Machine-learning estimates, not calculations

## cubic ZnS, Ge atom occupying a Zn lattice site adjacent to a vanadium interstitial
surrogate HSE06 results
remark: shallow levels aren't counted
transition level above valence band (0/-1): 3.2 eV

## wurtzite GaN, Ge_Ga–Cuᵢ
ML-HSE06 results
remark: shallow levels aren't counted
transition level above valence band (+2/0): 2.55 eV

## 2H-AlN, In_Al–Zr_Al
ML-estimated HSE06 results
remark: shallow levels aren't counted
transition level above valence band (0/-1): 5.05 eV

## C in Fd-3m, interstitial Li next to interstitial Na
ML-predicted HSE06 results
remark: shallow levels aren't counted
transition level above valence band (+2/+1): 2.96 eV

## beta-Ga2O3 in C2/m, Fe on Ga's site next to interstitial vanadium (V, which isn't a vacancy)
ML-estimated HSE06 results
remark: shallow levels aren't counted
transition level above valence band (+1/0): 3.57 eV

## ordered Hf₀.₅Zr₀.₅O₂ in #7, Mg_Hf–Si_Zr, alloy in an ordered configuration
ML-HSE06 results
remark: shallow levels aren't counted
transition level above valence band (+1/0): 0.89 eV

## diamond-cubic Ge in Fd-3m, Mg on Ge's site next to a vacancy of Ge
ML-predicted HSE06 results
remark: shallow levels aren't counted
transition level above valence band (-1/-2): 0.26 eV

## zinc-blende Si₀.₅Ge₀.₅ in #216, Sn_Si–Coᵢ, alloy in an ordered configuration
surrogate HSE06 results
remark: shallow levels aren't counted
transition level above valence band (+1/0): 1 eV

## cassiterite (SnO₂), Ca_Sn–Liᵢ
surrogate HSE06 results
remark: shallow levels aren't counted
transition level above valence band (0/-1): 0.79 eV

## monoclinic HfO₂, Al_Hf–Oᵢ
ML-predicted HSE06 results
remark: shallow levels aren't counted
transition level above valence band (-1/-3): 2.78 eV

## ZrSiO4 in I41/amd, Sn on Si's site next to interstitial H
surrogate HSE06 results
remark: shallow levels aren't counted
transition level above valence band (+1/-1): 4.35 eV

## α-quartz SiO₂, K_Si–Nb_Si
surrogate HSE06 results
remark: shallow levels aren't counted
transition level above valence band (+1/0): 1.15 eV

## CuAu-I ordered InGaAs2 in P-4m2, Zn on Ga's site next to interstitial As, an ordered alloy
ML-HSE06 results
remark: shallow levels aren't counted
transition level above valence band (+1/0): 0.38 eV

## molybdenite (MoS₂) in #194, Si_Mo–Kᵢ
estimated HSE06 results
remark: shallow levels aren't counted
transition level above valence band (0/-1): 0.32 eV

## 4H-SiC, Be atom occupying a C lattice site adjacent to a vanadium atom occupying a C lattice site
estimated HSE06 results
remark: shallow levels aren't counted
transition level above valence band (+2/+1): 0.12 eV

## antiferrodistortive TiSrO₃, As_Ti–Oᵢ
surrogate HSE06 results
remark: shallow levels aren't counted
transition level above valence band (-1/-3): 2.93 eV

## θ-Al₂O₃ in #12, Mg_Al–Cᵢ
ML-estimated HSE06 results
remark: shallow levels aren't counted
transition level above valence band (+2/+1): 1.25 eV

## hexagonal BN, V_B–Feᵢ
surrogate HSE06 results
remark: shallow levels aren't counted
transition level above valence band (+1/0): 1.56 eV

## hafnon (HfSiO₄), Al_Si–Oᵢ
estimated HSE06 results
remark: shallow levels aren't counted
transition level above valence band (-1/-3): 3.67 eV

## rhombohedral LaAlO3 in R-3c, Ta on La's site next to a vacancy of Al
surrogate HSE06 results
remark: shallow levels aren't counted
transition level above valence band (-2/-3): 5.04 eV

## diamond cubic Si in Fd-3m, Te on Si's site next to interstitial Cu
surrogate HSE06 results
remark: shallow levels aren't counted
transition level above valence band (+2/+1): 0.32 eV

## InGaZnO4 in P2/m, Nb on Ga's site next to Zn on O's site, an ordered alloy
surrogate HSE06 results
remark: shallow levels aren't counted
transition level above valence band (+6/+4): 0.86 eV

## sinoite (Si₂N₂O), Cd_Si–V_N
ML-predicted HSE06 results
remark: shallow levels aren't counted
transition level above valence band (-1/-2): 5.16 eV

## cubic In₂O₃, Ag_In–Sn_In
ML-HSE06 results
remark: shallow levels aren't counted
transition level above valence band (0/-1): 1.12 eV